Approximate values: calculated results with some random noise added.

Approximate r2SCAN+rVV10 with HSE06 band edges predicts the valence band offset (film relative to the substrate) for TbNiSb (110) grown on ZnSiAs₂ (110) (remark: 4f levels left out) to be 0.12 eV.
The valence band offset (film relative to the substrate) obtained with approximate r2SCAN+rVV10 with HSE06 band edges for Fd-3m La2Hf2O7(110) on F-43m YNiBi(110) is about -5.38 eV.
The valence band offset (film relative to the substrate) for KAs (001) grown on Ba₃In₂O₆ (001), according to approximate r2SCAN+rVV10 with HSE06 band edges, is about 2.08 eV.
According to approximate r2SCAN+rVV10 with HSE06 band edges, the valence band offset (film relative to the substrate) for hexagonal CdS (11-20) grown on RuGe (100) equals about -1.54 eV.
In the approximate r2SCAN+rVV10 with HSE06 band edges description of Imma Zn2SnO4(010) [spinel (110)] on Fm-3m Li2Se(110), the valence band offset (film relative to the substrate) is -0.9 eV.
Based on approximate r2SCAN+rVV10 with HSE06 band edges, the valence band offset (film relative to the substrate) for I41/amd HfSiO4(101) on P-43m Cu3TaSe4(110) is estimated at -2.58 eV.
Density functional theory with approximate r2SCAN+rVV10 with HSE06 band edges puts the valence band offset (film relative to the substrate) for rhombohedral BaTiO₃ (11-20) grown on Mg₂Ge (111) at -3.3 eV.
As for Pa-3 ZnSe2(110) on Fd-3m C(110), the valence band offset (film relative to the substrate) with approximate r2SCAN+rVV10 with HSE06 band edges comes out at about 0.77 eV.
This section concerns YTaO₄ (010) grown on CaGeN₂ (110), whose valence band offset (film relative to the substrate) in approximate r2SCAN+rVV10 with HSE06 band edges is -3.1 eV.
For F-43m BeTe(100) on Cmc21 SrBi2Ta2O9(100), the valence band offset (film relative to the substrate) at the approximate r2SCAN+rVV10 with HSE06 band edges level of theory is about 1.86 eV.
What does approximate r2SCAN+rVV10 with HSE06 band edges give for the valence band offset (film relative to the substrate) of Li₂CN₂ (101) grown on Si₂N₂O (110)? about 1.65 eV.
In the approximate r2SCAN+rVV10 with HSE06 band edges description of CsHgF₃ (100) grown on In₂O₃ (100), the valence band offset (film relative to the substrate) is about 0.4 eV.
Based on approximate r2SCAN+rVV10 with HSE06 band edges, the valence band offset (film relative to the substrate) for R3m MoS2(0001) on Cmc21 Mg2PN3(100) is estimated at -1.0 eV.
Modelling CuScO₂ (10-10) grown on OsAl₂ (001) with approximate r2SCAN+rVV10 with HSE06 band edges, one finds that the valence band offset (film relative to the substrate) is about -1.43 eV.
With the approximate r2SCAN+rVV10 with HSE06 band edges functional, the valence band offset (film relative to the substrate) for SnO₂ (100) grown on Ag₂O (110) works out to about -1.29 eV.
In approximate r2SCAN+rVV10 with HSE06 band edges, the valence band offset (film relative to the substrate) associated with R-3m RbNdS2(10-14) on Pm-3m PbTiO3(100) (remark: 4f levels left out) is 1.06 eV.
For the valence band offset (film relative to the substrate) of trigonal GeO₂ (10-10) grown on BaSiN₂ (010), approximate r2SCAN+rVV10 with HSE06 band edges yields -4.6 eV.
Using approximate r2SCAN+rVV10 with HSE06 band edges, we find that the valence band offset (film relative to the substrate) for P63/mmc WSe2(0001) on Pm-3m PbTiO3(100) is about 1.0 eV.
